Surrogate-model predictions for possibly hypothetical materials:

[ML-r2SCAN] Ag6Pd intermetallic (space group #62), (010) surface: meta-GGA (r2SCAN) adsorption energy for *H = -0.10 eV
[ML-r²SCAN+rVV10] potassium yttrium uranium telluride K2YUTe4 (space group #10): conduction-band effective mass = 0.48 m_e
[ML-r2SCAN] strontium nickel phosphide SrNi2P2 (space group #139): predicted band-gap energy = 0.00 eV
[ML-r²SCAN+rVV10] Pnma SrRuO3(100) on P213 ZrOS(110) (remark: this method failed a lab check): work of separation W_sep = 1.96 J/m2
[ML-r²SCAN+rVV10] Y4AuTeS2 (space group P2/m), (111) surface: electron work function = 3.08 eV
[ML-r²SCAN+rVV10] GdSbS3 (space group #160): incompressibility = 36.1 GPa
[ML-r²SCAN with HSE06's shift] melt-quenched amorphous As6P7S77Te10 (remark: a learned potential made the glass; this method failed a lab check): predicted Tauc optical gap = 1.72 eV
[ML-r²SCAN+rVV10 with HSE06 band edges] ordered AgAlTe1.5S0.5 (space group #5), point defect Al_Ag, growth conditions most conducive to defect formation (remark: further charges may be stable): E_form (EF at midgap) = 2.03 eV
[ML-RPBE] Zr2Sn3 intermetallic (space group #59), (100) surface: RPBE ΔE_ads(*H) = -0.27 eV
[ML-r²SCAN with HSE06's shift] amorphous Al73Co27 oxide (remark: a learned potential made the glass; this method failed a lab check): predicted Tauc optical gap = 4.20 eV
[ML-r2SCAN] Tm3PbC (space group Pm-3m): incompressibility = 91 GPa
[ML-r²SCAN+rVV10 with HSE06 band edges] TiS3(001)/IrF3(10-14) junction, coincidence cell 2: valence band offset (film relative to the substrate) = 0.07 eV
[ML-r²SCAN+rVV10] CsAl2B2AsS9 (space group P-1): formation energy per atom = -0.82 eV/atom
[ML-r²SCAN+rVV10] SnZnAsP (space group #160), point defect V_P (q = 0), under phosphorus-rich conditions: formation enthalpy = 1.71 eV
[ML-r²SCAN+rVV10] ZrSeS3 (2L) (remark: this method failed a lab check): ideal work of separation = 0.282 J/m2
[ML-r²SCAN+rVV10] amorphous Se65La35 oxide (remark: a learned potential made the glass): modulus of elasticity in tension = 43.8 GPa
[ML-r²SCAN+rVV10] Al4CdP4Se (space group #160): G = 40.7 GPa
[ML-r2SCAN] Sr3Ir7Al2 intermetallic (space group #166): G = 65 GPa
[ML-r2SCAN] Rh7Pd8NiGaTa8Zr7 (space group #99): formation energy per atom = -0.58 eV/atom
[ML-vdW-DF3-opt2] Li2NH3S (space group #12): predicted band-gap energy = 3.34 eV
[ML-r2SCAN] tantalum gallium germanide Ta4GaGe (space group #124): incompressibility = 209 GPa
[ML-r²SCAN+rVV10 with HSE06 band edges] Cu(100)/LiOH(001) interface (remark: this method failed a lab check): barrier height ΦBn = 2.91 eV
[ML-r²SCAN+rVV10] scandium uranium telluride Sc16U15Te (space group #229): incompressibility = 71 GPa
[ML-HSE06] SnNa6P4S2O21 (space group #148), (10-11) surface, from the bulk band edges: ionisation energy = 8.14 eV